# Properties predicted by machine learning for real and hypothetical materials (not first-principles results)

## orthorhombic Cs<sub>6</sub>KLi<sub>2</sub>Br<sub>9</sub> (space group Pnma, orthorhombic), neutral Br vacancy, Br-rich limit
ML-r2SCAN+rVV10 results
formation energy: 4.11 eV

## monoclinic TaMo<sub>35</sub>N<sub>19</sub> (space group Cm, monoclinic), neutral N vacancy, N-rich limit
ML-r²SCAN results
formation energy: 0.57 eV

## cubic Mn<sub>3</sub>RhC (space group Pm-3m, cubic), neutral C vacancy, C-rich limit
ML-r²SCAN results
formation energy: 0.42 eV

## rhombohedral ErHfN<sub>2</sub> (space group R-3m, rhombohedral), neutral N vacancy, N-rich limit
ML-r²SCAN results
formation energy: 4.51 eV

## tetragonal AgGaSnSe<sub>4</sub> (space group I-4, tetragonal), neutral Se vacancy, Se-rich limit
ML-r2SCAN+rVV10 results
formation energy: 1.78 eV

## PtHg4 (space group Im-3m), neutral Pt vacancy, Pt-rich
ML-r²SCAN results
formation energy: 1.17 eV

## OsO2 (space group Pa-3), neutral Os vacancy, Os-rich
ML-r²SCAN results
formation energy: 2.69 eV

## triclinic CuTa<sub>2</sub>O<sub>6</sub> (space group P-1, triclinic), neutral O vacancy, O-rich limit
ML-r²SCAN results
formation energy: 3.84 eV